ML-r2SCAN meta-GGA predicts that Na₂Ca₃Sb₂O₉ [R32, rhombohedral] has a static dielectric constant of 11.2.